Task: estimate the ML-r²SCAN result for tetragonal Sn<sub>6</sub>Cu<sub>5</sub>GaIn<sub>2</sub>Zr<sub>3</sub> (space group I-4m2).
Answer: E<sub>form</sub> -0.2 eV/atom